Properties predicted by machine learning (not calculations):

compound  theory  valence offset (film less substrate) [eV]
Fd-3m ZnAl2O4(111) on Ia-3 Sc2O3(110)  ML-r2SCAN+rVV10 with HSE06 band edges  0.07